Machine-learning estimates, not calculations

Task: estimate the ML-predicted HSE06 result for the B_Si-Mg_Si complex in 4H-SiC.
Answer: binding energy (positive if they attract) (between neutral defects) 0.89 eV

Q: What does surrogate HSE06 give for a vacancy of Zn next to interstitial In in InGaZnO4 [P2/m] (an ordered alloy)?
A: The binding energy (positive if they attract) (Fermi level at the valence band's top) is 1.56 eV.

Task: estimate the ML-predicted HSE06 result for the Fe_Ga-Nb_Ga complex in wurtzite GaN.
Answer: binding energy (positive if they attract) (Fe_Ga(0) + Nb_Ga(+1) → Fe_Ga–Nb_Ga(+1)) 0.63 eV

Task: estimate the surrogate HSE06 result for the Ni_Zn-Naᵢ complex in zinc blende ZnSe [F4̄3m, no. 216].
Answer: binding energy (positive if they attract) (Ni_Zn(-1) + Na_i(+1) → Ni_Zn–Na_i(0)) 0.54 eV

Q: What does estimated HSE06 give for the Mg_Si-Nb_Si complex in β-Si₃N₄ [P6₃/m, no. 176]?
A: The binding energy (positive if they attract) (Mg_Si(-1) + Nb_Si(+1) → Mg_Si–Nb_Si(0)) is 0.93 eV.

Q: What does estimated HSE06 give for Cl on O's site next to La on Y's site in cubic Y2O3 [Ia-3]?
A: The binding energy (positive if they attract) (Cl_O(0) + La_Y(0) → Cl_O–La_Y(0)) is 0.24 eV.

Task: estimate the estimated HSE06 result for Ga replacing P next to a vanadium interstitial in zinc blende InP.
Answer: binding energy (positive if they attract) (Ga_P(0) + vanadium_i(+2) → Ga_P–vanadium_i(+2)) 1.28 eV

Q: What does ML-HSE06 give for the Pt_Si-Feᵢ complex in c-Si?
A: The binding energy (positive if they attract) (between neutral defects) is 0.99 eV.